# Learned estimates of DFT results for real and hypothetical materials (not calculations)

Crystal, Symmetry, Case, Method, Remark, Result
amorphous Al78Fe22 oxide, -, -, ML-r2SCAN, a learned potential made the glass, static dielectric constant 9.9
tetragonal Bi3GaBr4O16, P4/n, -, ML-r2SCAN and r2SCAN+rVV10, -, static permittivity 22.0
monoclinic V3ScO9, P21/m, (111) face, ML-r2SCAN, -, ionization potential 7.99 eV
FeTi deposited on HfO2, -, -, ML-r2SCAN, a learned potential made the glass, unrelaxed work of separation 3.56 J/m²
NiB on CdSe(0001), -, -, ML-r2SCAN with HSE06 band edges, this method failed a lab check, electron barrier -0.11 eV
amorphous 40In2O3·40WO3·20Al2O3, -, -, ML-r2SCAN with HSE06's shift, a learned potential made the glass; this method failed a lab check, predicted Tauc gap 3.89 eV
TlCr on amorphous HfSiO4, -, -, ML-r2SCAN, a learned potential made the glass; this method failed a lab check, effective work function 4.11 eV
tetragonal In2CuPS2, I-4m2, Mg_{Cu} center, ML-HSE06, further charges may be stable, transition level above valence band (+1/0) 0.93 eV
amorphous Ti0.6Al0.4O1.31N0.33 on 4H-SiC, -, -, ML-r2SCAN with hybrid band edges, a learned potential made the glass; this method failed a lab check, electron barrier -0.50 eV
amorphous Sr0.6Ti0.4O1.4 on InP, -, -, ML-r2SCAN with hybrid band edges, a learned potential made the glass; this method failed a lab check, electron barrier 2.47 eV
amorphous Ag24Ge76, -, -, ML-r2SCAN+rVV10, a learned potential made the glass, formation energy 0.27 eV/atom
amorphous As20Sb22Se58, -, -, ML-r2SCAN with HSE06's shift, a learned potential made the glass; this method failed a lab check, predicted Tauc gap 1.41 eV
Nb3Au(110) covered by RuSi(110), -, -, ML-r2SCAN+rVV10, this method failed a lab check, work of separation 4.96 J/m²
tetragonal V3LaSi, P4mm, -, ML-r2SCAN, -, energy of formation -0.24 eV per atom
Co on β-Ga2O3(001), -, -, ML-r2SCAN with HSE06 band edges, this method failed a lab check, electron barrier 0.94 eV
triclinic TaZr6GdO16, P1, P_{O} center, "an ML model of the study of a defect (r2SCAN, against HSE06's band edges)", further charges may be stable, "defect's formation energy in mid-gap, under the growth that favours it 2.79 eV"
tetragonal Fe4CoSr5, P4/mmm, -, ML-r2SCAN, -, predicted band gap 0.00 eV
rhombohedral SnMgO3, R-3, Li_{Sn} center, "an ML model of the study of a defect (r2SCAN, against HSE06's band edges)", further charges may be stable, "defect's formation energy in mid-gap, under the growth that favours it 3.94 eV"
amorphous Te58Y42 oxide, -, -, ML-r2SCAN with HSE06's shift, a learned potential made the glass; this method failed a lab check, predicted Tauc gap 3.81 eV
orthorhombic Mo3Sc2O12, -, H_{i} center, "an ML model of the study of a defect (r2SCAN, against HSE06's band edges)", further charges may be stable, "defect's formation energy in mid-gap, under the growth that favours it 0.04 eV"
Nb0.9Al0.1O2.4/SiGe, -, -, ML-r2SCAN with hybrid band edges, a learned potential made the glass; this method failed a lab check, electron barrier 0.46 eV
RuAl(110) on a BaO-terminated cubic perovskite-structured BaTiO3(001) substrate, -, -, ML-r2SCAN+rVV10 with HSE06 band edges, -, electron barrier 1.07 eV
La3In on Si(111), -, -, ML-r2SCAN, -, interface energy -0.83 J/m²
amorphous 34.7Al2O3·30.6P2O5·34.7BaO, -, -, ML-r2SCAN+rVV10, a learned potential made the glass, Young's modulus 57 GPa